Q: What does ML-r2SCAN meta-GGA give for La$_{2}$Cu$_{2}$O$_{5}$ (Imm2, no. 44)?
A: The high-frequency dielectric constant ε$_{∞}$ (r2SCAN) is 6.37.

Q: What does ML-r2SCAN meta-GGA give for intermetallic PdPr3Be4 (Im-3m, cubic)?
A: The bulk resistivity at room temperature is 62 micro-ohm cm.

Task: estimate the ML-r2SCAN meta-GGA result for Co$_{8}$Te$_{4}$O$_{3}$N (P2/c, no. 13).
Answer: predicted energy gap 0.00 eV

Task: estimate the ML-r2SCAN meta-GGA result for Li$_{2}$In$_{3}$Si$_{2}$P (P$\bar{3}$m1, no. 164).
Answer: K$_{0}$ 53 GPa

Q: What does ML-r2SCAN meta-GGA give for the LiHf$_{2}$NS$_{2}$ (01$\bar{1}$1) surface (P$\bar{3}$m1, no. 164)?
A: The work function φ is 2.96 eV.

Task: estimate the ML-HSE06 hybrid DFT result for eulytite-type bismuth germanate.
Answer: predicted energy gap 5.05 eV

Task: estimate the ML-r2SCAN+rVV10 result for amorphous Ba-Ge-S (40 at.% Ge and 17 at.% S, balance Ba) (remark: a learned potential made the glass).
Answer: formation energy per atom (E$_{form}$) -1.00 eV/atom

Task: estimate the ML-r2SCAN+rVV10 result for tantalum oxyphosphate (Imm2, no. 44).
Answer: direction-averaged phonon thermal conductivity of the isotopically pure crystal at room temperature from the Boltzmann transport equation with r2SCAN 6.0 W m⁻¹ K⁻¹

Q: What does ML-r2SCAN meta-GGA give for PdPtHf$_{2}$Al (P3m1, no. 156)?
A: The predicted energy gap is 0.00 eV.

Q: What does ML-r2SCAN meta-GGA give for Gd$_{2}$BiF$_{11}$ (Ibam, no. 72)?
A: The conduction-band effective mass is 1.20 m_e.

Task: estimate the ML-r2SCAN+rVV10 result for MgTiAg2Sb2 (I4/mmm).
Answer: predicted energy gap 0.00 eV

Q: What does ML-r2SCAN+rVV10 give for Sr$_{2}$GaBiP (P2$_{1}$/m, no. 11)?
A: The ΔH$_{f}$ is -0.89 eV/atom.

Task: estimate the ML-r2SCAN meta-GGA result for NiAs on CdTe(110).
Answer: specific interfacial energy 0.87 J/m2

Q: What does ML-r2SCAN meta-GGA give for the (110) surface of FeNiIn (F-43m)?
A: The surface energy σ is 1.34 J/m2.

Q: What does ML-r2SCAN meta-GGA give for the Al$_{2}$O$_{3}$/crystalline HfNbC$_{2}$ interface (remark: a learned potential made the glass; this method failed a lab check)?
A: The effective work function is 3.87 eV.

Task: estimate the ML-r2SCAN+rVV10 result for Te$_{11}$H$_{17}$C$_{7}$ (P4$_{2}$22, no. 93).
Answer: effective mass of a hole (m*$_{h}$) 1.60 m_e